SrScPd (Pnma) was studied in ML-r2SCAN, where its cohesive energy equals 3.79 eV/atom.
Hf4C2SP (P-6m2) was studied in ML-r2SCAN, where its least unscreened plasma energy over polarisations equals 2.07 eV.